Surrogate-model predictions

{"compound": "MoP(10-11) (P-6m2)/PbSe(100) (Fm-3m) stack", "method": "ML-predicted r2SCAN+rVV10", "remark": "this method failed a lab check: work of separation", "work per unit area to separate the interface into two free surfaces [J m⁻²]": 1.75}
{"compound": "In(101) (I4/mmm)/Ac(110) (Fm-3m) stack", "method": "ML-predicted r2SCAN+rVV10", "work per unit area to separate the interface into two free surfaces [J m⁻²]": 1.9}